Estimates, from a fitted model

Nominal ML-estimated ionization energy of K0.98Li0.02Cl: 8.35 eV